Task: estimate the ML-r2SCANh result for LaHgGaTiO6 [Pc, #7] (remark: without LO-TO splitting).
Answer: highest optical phonon frequency at Γ 748 cm-1

Q: What does ML-B3LYP give for In3AcN4 [Cm, #8] (remark: without LO-TO splitting)?
A: The highest optical phonon frequency at Γ is 620 cm-1.

Task: estimate the ML-r2SCANh result for Zr2ON2 [P1, #1] (remark: without LO-TO splitting).
Answer: highest optical phonon frequency at Γ 770 cm-1

Task: estimate the ML-r2SCAN+rVV10 result for Fr2NaEuCl6 [Fm-3m, #225] (remark: without LO-TO splitting).
Answer: highest optical phonon frequency at Γ 266 cm-1

Q: What does ML-HSE06 hybrid DFT give for C15H19NO4S [P21] (remark: without LO-TO splitting)?
A: The highest optical phonon frequency at Γ is 3202 cm-1.

Task: estimate the ML-r2SCAN+rVV10 result for Gd4OsCl4 [C2/c, #15] (remark: without LO-TO splitting).
Answer: highest optical phonon frequency at Γ 237 cm-1

Q: What does ML-r2SCAN+U give for NiInGaF6 [P312, #149] (remark: without LO-TO splitting)?
A: The highest optical phonon frequency at Γ is 500 cm-1.

Task: estimate the ML-r2SCAN+rVV10 result for Na16BeZn7Cl32 [P2_1/c, #14] (remark: without LO-TO splitting).
Answer: highest optical phonon frequency at Γ 449 cm-1

Task: estimate the ML-r2SCANh result for Ti4Fe5Sn2O18 [P4_2/mnm, #136] (remark: without LO-TO splitting).
Answer: highest optical phonon frequency at Γ 777 cm-1

Q: What does ML-r2SCAN+U give for KPuF6 [P-4, #81] (remark: without LO-TO splitting)?
A: The highest optical phonon frequency at Γ is 575 cm-1.

Q: What does ML-r2SCAN meta-GGA give for Sr2Ca7O18 [P-1, #2] (remark: without LO-TO splitting)?
A: The highest optical phonon frequency at Γ is 971 cm-1.

Q: What does ML-r2SCAN meta-GGA give for Ni2IrPd [Pmmm, #47] (remark: without LO-TO splitting)?
A: The highest optical phonon frequency at Γ is 254 cm-1.

Task: estimate the ML-r2SCAN meta-GGA result for Si4C3N [Pm-3m] (remark: without LO-TO splitting).
Answer: highest optical phonon frequency at Γ 783 cm-1

Q: What does ML-r2SCAN0 give for BaSrMgF6 [P32] (remark: without LO-TO splitting)?
A: The highest optical phonon frequency at Γ is 519 cm-1.

Q: What does ML-r2SCAN meta-GGA give for Li4RuGeS6 [C2, #5] (remark: without LO-TO splitting)?
A: The highest optical phonon frequency at Γ is 401 cm-1.

Task: estimate the ML-r2SCAN+U result for CoMoSF6 [Pmm2, #25] (remark: without LO-TO splitting).
Answer: highest optical phonon frequency at Γ 711 cm-1